Machine-learning estimates, not calculations

Calculations on Sn on the C sublattice adjacent to one B atom in place of a host C atom in 4H-SiC in P63mc with ML-HSE06 yield a binding energy with pair and constituents neutral of 1.09 eV. Calculations on the 0 state of Ti_int in polar orthorhombic HfO2 with ML-r2SCAN yield an energy barrier for diffusion (excluding formation) of 2.01 eV.